Surrogate-model predictions for known or invented materials (not first-principles results):

orthorhombic FeAlCrO4 (Imma)
functional: ML-DFT-r2SCAN
electron DOS mass mde: 2.36 mₑ

monoclinic NaB4N4H (P21/c)
functional: ML-DFT-r2SCAN
single-crystal elastic constant C44: 16.4 GPa

monoclinic Mg4Pd2In5 (P2/m)
functional: ML-DFT-r2SCAN
reflectivity at 650 nm: 82.4 %

(012) monoclinic Sr2Yb(BO3)2Br surface (P21/m)
functional: ML-DFT-r2SCAN
mean tensile surface stress (τ11 + τ22)/2: 0.59 N/m

orthorhombic HfScAsBi (Pnma)
functional: ML-DFT-r2SCAN
Debye temperature (ΘD): 271 K

tetragonal LaTaCo2NiHg6 (P4/mmm)
functional: ML-DFT-r2SCAN
bulk modulus: 88 GPa

YB2O4F (P32), at 300 K
functional: ML-DFT-r2SCAN
wavenumber below which vibrational modes carry 90% of the heat current: 467 1/cm

trigonal RuGe8Te2 (P-3m1)
functional: ML-DFT-r2SCAN
spin polarization P of the electric current: -2 %

orthorhombic Hf2CuGe4 (Cmcm)
functional: ML-DFT-r2SCAN
single-crystal elastic constant C12: 86 GPa

orthorhombic Rb2AgBr3 (Pnma)
functional: ML-DFT-r2SCAN
band gap Eg neglecting spin-orbit coupling (r2SCAN): 3.19 eV

Th2S2O7 (Cm)
functional: ML-DFT-HSE06
estimated Eg^SOC: 4.68 eV

Ba6PdAs2 (C2/m)
functional: ML-r2SCAN+rVV10
smallest principal Drude plasma energy ħω_p: 1.19 eV

Ge4Ir3Al (P4/mmm)
functional: ML-DFT-r2SCAN
Im(ε) at 633 nm: 15.2

YAl2HSeO4 (I4/m)
functional: ML-r2SCAN shifted to the HSE06 gap
estimated blueshift of the absorption onset from the bandgap: 0.446 eV

monoclinic Al2Ga3Co2Pd3 (C2/m)
functional: ML-DFT-r2SCAN
imaginary part of the dielectric constant due to interband transitions at 3 eV: 11.4

tetragonal Sc2RuPt3Ti4 (P-4m2)
functional: ML-DFT-r2SCAN
single-crystal elastic constant C66: 73.1 GPa